Estimates, from a fitted model

# ML-estimated electrical resistivity [μΩ cm]; ML-estimated Debye temperature [kelvins]; ML-estimated Young modulus [GPa]; ML-estimated formation energy [eV/at.]
BaV0.8Nb0.2Se3, 531 187 46 -1.39
Cd1 Fe1 Ga1, 130 282 110 -0.05
La0.94Ce0.06Ir2Si2, 71 311 220 -1.03
Fe2 P2 Sm1, 120 405 190 -0.97
Cd1 Sc2 W1, 32 293 120 -0.18
HfTa2B, 30 340 300 -0.50
Ba15 K3 N5, 140 96.0 10 -0.40
Sn10 Sr11, 120 214 55 -0.67
Ta0.98W0.02C0.994, 31 588 511 -0.73
Fe1.25Ge0.25Sb0.75, 310 287 120 -0.09
Co3 Nb7 Si8, 80 559 330 -0.67
Al7 Ni16 Ta6, 130 294 190 -0.46
Cu1 P2 Tb1 (P4/nmm, No. 129), 36 327 130 -0.97
C3 Os1, 33 650 500 0.23
Ga2 Ni1 Tb1, 44 326 140 -0.69
C1 In1 Ni3, 60 324 180 -0.10